Surrogate-model predictions

Within surrogate r²SCAN+rVV10, bcc Mo(110) covered by L12 VRh3(110) is found to have an ideal work of separation (W_sep) of 4.99 J m⁻².
monoclinic Nb2O5(001) covered by orthorhombic FeAl6(111) was studied in surrogate r²SCAN+rVV10 (remark: this method failed a lab check: work of separation), where its ideal work of separation (W_sep) equals 1.41 J m⁻².
Within surrogate r²SCAN+rVV10, P-421c Pd4Se(001) on I4/mmm TiGa3(112) is found to have an ideal work of separation (W_sep) of 3.7 J m⁻².
P-3m1 Pr2O3(0001) on P63/mmc K3P(10-10) was studied in surrogate r²SCAN+rVV10, where its ideal work of separation (W_sep) equals 0.37 J m⁻².
Within surrogate r²SCAN+rVV10, fcc Cu(110) covered by hexagonal Pd2Ge(11-21) is found to have an ideal work of separation (W_sep) of 2.8 J m⁻².
tetragonal ZrSiSe(001) covered by tetragonal MoO2(001) was studied in surrogate r²SCAN+rVV10, where its ideal work of separation (W_sep) equals 1.25 J m⁻².
Within surrogate r²SCAN+rVV10, cubic Ta3Al2C(100) covered by bcc W(100) is found to have an ideal work of separation (W_sep) of 6.27 J m⁻².
Within surrogate r²SCAN+rVV10, Ta(110) on B-terminated aluminium diboride-structured NbB2(0001) (remark: this method has passed no lab check, and failed one on pairs that react) is found to have a separation work of 6.62 J m⁻².
Within surrogate r²SCAN+rVV10, tetragonal Ti5Si4(001) covered by orthorhombic Nb3B4(001) is found to have an ideal work of separation (W_sep) of 4.28 J m⁻².
Ir(111) on PbF2(111) (fluorite structure) was studied in surrogate r²SCAN+rVV10 (remark: this method failed a lab check: a work of adhesion's change between two substrates), where its separation work equals 0.86 J m⁻².
Within surrogate r²SCAN+rVV10, fluorite-type PrH2(110) covered by cubic V3Sb(110) is found to have an ideal work of separation (W_sep) of 2.69 J m⁻².
Within surrogate r²SCAN+rVV10, R-3m B13C2(0001) on P63/mmc K3P(10-10) (remark: this method failed a lab check: work of separation) is found to have an ideal work of separation (W_sep) of 1.08 J m⁻².
Within surrogate r²SCAN+rVV10, ε-Cu15Si4(110) covered by CrB-type TaB(010) is found to have an ideal work of separation (W_sep) of 4.49 J m⁻².
orthorhombic Pd7Se4(010) covered by trigonal Ti3O(10-11) was studied in surrogate r²SCAN+rVV10, where its ideal work of separation (W_sep) equals 4.58 J m⁻².
hexagonal YGa2(10-11) covered by B2 TiTc(100) was studied in surrogate r²SCAN+rVV10, where its ideal work of separation (W_sep) equals 3.38 J m⁻².
Pm-3m TbZn(100) on Pm-3m Cu3Au(100) was studied in surrogate r²SCAN+rVV10, where its ideal work of separation (W_sep) equals 3.16 J m⁻².
Pm-3m MgAg(100) on Pnma PdSi(111) was studied in surrogate r²SCAN+rVV10, where its ideal work of separation (W_sep) equals 2.39 J m⁻².
Within surrogate r²SCAN+rVV10, Ce(001) on MoN(0001) (δ-MoN structure) (remark: this method has passed no lab check, and failed one on pairs that react) is found to have a separation work of 4.18 J m⁻².
Within surrogate r²SCAN+rVV10, monoclinic LuNbO4(110) covered by cubic TaC(100) (remark: this method failed a lab check: work of separation) is found to have an ideal work of separation (W_sep) of 1.13 J m⁻².
Within surrogate r²SCAN+rVV10, hexagonal Ru(0001) covered by C15 YPt2(100) is found to have an ideal work of separation (W_sep) of 3.52 J m⁻².
Within surrogate r²SCAN+rVV10, sulvanite-type Cu3VSe4(100) covered by cubic Si(100) is found to have an ideal work of separation (W_sep) of 1.06 J m⁻².
Within surrogate r²SCAN+rVV10, F-43m VFeSb(100) on I4mm Pb2ZrTiO6(110) [perovskite (100)] is found to have an ideal work of separation (W_sep) of 1.59 J m⁻².
P63/mmc VP(10-10) on R-3m Ti5Al2C3(0001) was studied in surrogate r²SCAN+rVV10, where its ideal work of separation (W_sep) equals 3.78 J m⁻².
Fm-3m La(100) on Pnma PtGe(011) was studied in surrogate r²SCAN+rVV10, where its ideal work of separation (W_sep) equals 2.96 J m⁻².
Within surrogate r²SCAN+rVV10, P6/mmm YB2(11-20) on Fd-3m PrPt2(110) is found to have an ideal work of separation (W_sep) of 3.4 J m⁻².
cubic LaH2(111) covered by cubic RhSi(111) was studied in surrogate r²SCAN+rVV10, where its ideal work of separation (W_sep) equals 3.1 J m⁻².
Within surrogate r²SCAN+rVV10, Pm-3m MgAg(100) on Pm-3m VTc(110) is found to have an ideal work of separation (W_sep) of 2.66 J m⁻².
tetragonal HfO2(100) covered by half-Heusler YNiSb(110) was studied in surrogate r²SCAN+rVV10, where its ideal work of separation (W_sep) equals 1.55 J m⁻².
Within surrogate r²SCAN+rVV10, A15 Nb3Te(100) covered by A15 Nb3Au(110) is found to have an ideal work of separation (W_sep) of 4.66 J m⁻².
Within surrogate r²SCAN+rVV10, I4/mmm WSi2(001) on I41md NbP(103) is found to have an ideal work of separation (W_sep) of 2.55 J m⁻².
tetragonal HfO2(100) covered by fcc Au(100) was studied in surrogate r²SCAN+rVV10 (remark: this method failed a lab check: work of separation), where its ideal work of separation (W_sep) equals 0.98 J m⁻².
rhombohedral RbLuO2(10-14) covered by cubic HoTl(110) was studied in surrogate r²SCAN+rVV10 (remark: this method failed a lab check: work of separation), where its ideal work of separation (W_sep) equals 1.04 J m⁻².